Estimates for ideal, clean interfaces

## Cs<sub>2</sub>P<sub>3</sub>(111) deposited on sodium telluride (111)
ML-estimated r²SCAN+rVV10 results
ideal work of separation: 0.26 J m-2

## beryllium(0001) deposited on MgB-terminated aluminium diboride-type magnesium diboride (10−14)
ML-estimated r²SCAN+rVV10 results
remark: this method has passed no lab check, and failed one on pairs that react
ideal work of separation: 2.41 J m-2

## trinickel diselenide (01-12) deposited on rubidium hexachlorostannate (110)
ML-estimated r²SCAN+rVV10 results
remark: this method failed a lab check: work of separation
ideal work of separation: 0.18 J m-2

## Pt<sub>2</sub>Te<sub>3</sub>(0001) deposited on ditungsten boride (211)
ML-estimated r²SCAN+rVV10 results
ideal work of separation: 1.75 J m-2

## Ni<sub>2</sub>In<sub>3</sub>(10-10) deposited on aluminum arsenide (110)
ML-estimated r²SCAN+rVV10 results
remark: this method failed a lab check: work of separation
ideal work of separation: 1.39 J m-2

## aluminum(111) deposited on zirconia(111) (baddeleyite type)
ML-estimated r²SCAN+rVV10 results
remark: this method failed a lab check: a work of adhesion's change between two substrates
ideal work of separation: 1.15 J m-2

## calcium peroxide (001) deposited on tantalum oxynitride (100)
ML-estimated r²SCAN+rVV10 results
ideal work of separation: 1 J m-2

## V<sub>3</sub>Sb(110) deposited on holmium arsenide (100)
ML-estimated r²SCAN+rVV10 results
ideal work of separation: 2.71 J m-2

## dicobalt silicide (001) deposited on dicalcium germanide (100)
ML-estimated r²SCAN+rVV10 results
remark: this method failed a lab check: work of separation
ideal work of separation: 1.6 J m-2

## TmIn<sub>3</sub>(100) deposited on PdGa(100)
ML-estimated r²SCAN+rVV10 results
ideal work of separation: 2.11 J m-2

## P-3m1 Ti2O(01-11) on I41/amd CaCrO4(110)
ML-estimated r²SCAN+rVV10 results
remark: this method failed a lab check: work of separation
ideal work of separation: 2.43 J m-2

## P63/mmc Tm(10-11) on I41md TaAs(103)
ML-estimated r²SCAN+rVV10 results
ideal work of separation: 3.07 J m-2

## Cu<sub>3</sub>Au(111) deposited on rock salt-type barium oxide (110)
ML-estimated r²SCAN+rVV10 results
remark: this method failed a lab check: a work of adhesion's change between two substrates
ideal work of separation: 1.13 J m-2

## Y<sub>4</sub>C<sub>5</sub>(110) deposited on platinum(II) sulfide (101)
ML-estimated r²SCAN+rVV10 results
remark: this method failed a lab check: work of separation
ideal work of separation: 2.18 J m-2

## Nb<sub>2</sub>B<sub>3</sub>(010) deposited on strontium zinc oxide (101)
ML-estimated r²SCAN+rVV10 results
remark: this method failed a lab check: work of separation
ideal work of separation: 2.58 J m-2

## gallium(100) deposited on molybdenum diselenide (0001)
ML-estimated r²SCAN+rVV10 results
remark: this method failed a lab check: work of separation
ideal work of separation: 0.43 J m-2

## P-6m2 WC(11-20) on Fd-3m Mg2GeO4(111)
ML-estimated r²SCAN+rVV10 results
remark: this method failed a lab check: work of separation
ideal work of separation: 2.77 J m-2

## HoHg(100) deposited on lead(110)
ML-estimated r²SCAN+rVV10 results
ideal work of separation: 2.05 J m-2

## zirconium(0001) deposited on titanium dioxide (001) (anatase type)
ML-estimated r²SCAN+rVV10 results
remark: this method failed a lab check: a work of adhesion's change between two substrates
ideal work of separation: 2.81 J m-2

## Ta<sub>6</sub>S(100) deposited on SnF<sub>3</sub>(110)
ML-estimated r²SCAN+rVV10 results
remark: this method failed a lab check: work of separation
ideal work of separation: 2.24 J m-2

## Pm-3m TmTl(111) on Pnma BaCO3(100)
ML-estimated r²SCAN+rVV10 results
remark: this method failed a lab check: work of separation
ideal work of separation: 1.33 J m-2

## LaRu<sub>2</sub>(111) deposited on rubidium fluoride (100)
ML-estimated r²SCAN+rVV10 results
remark: this method failed a lab check: work of separation
ideal work of separation: 0.56 J m-2

## Co<sub>2</sub>FeAl(111) deposited on NdMg<sub>2</sub>(111)
ML-estimated r²SCAN+rVV10 results
ideal work of separation: 3.11 J m-2

## niobium digermanide (10-11) deposited on rhombohedral alumina(11-23)
ML-estimated r²SCAN+rVV10 results
remark: this method failed a lab check: work of separation
ideal work of separation: 1.62 J m-2

## magnesium(10-10) deposited on molybdenum trioxide (100)
ML-estimated r²SCAN+rVV10 results
remark: this method failed a lab check: work of separation
ideal work of separation: 3.2 J m-2

## I-42d SiO2(001) on F-43m BAs(100)
ML-estimated r²SCAN+rVV10 results
ideal work of separation: 2.23 J m-2

## Ama2 Sr2SnS4(100) on Ama2 Sr2GeSe4(100)
ML-estimated r²SCAN+rVV10 results
ideal work of separation: 1.13 J m-2

## P-3m1 SrMg2Sb2(10-11) on P63/mmc BaAgP(10-10)
ML-estimated r²SCAN+rVV10 results
ideal work of separation: 0.8 J m-2

## Ta<sub>4</sub>AlC<sub>3</sub>(0001) deposited on iridium oxide (110)
ML-estimated r²SCAN+rVV10 results
ideal work of separation: 4.68 J m-2

## Pm-3m ScPt(110) on P63/mmc Pr(0001)
ML-estimated r²SCAN+rVV10 results
ideal work of separation: 2.24 J m-2

## P63/mmc Ti2InN(10-10) on P63/mmc Ti2AlN(10-10)
ML-estimated r²SCAN+rVV10 results
ideal work of separation: 4.04 J m-2

## TaRu(101) deposited on palladium diantimonide (100)
ML-estimated r²SCAN+rVV10 results
ideal work of separation: 2.58 J m-2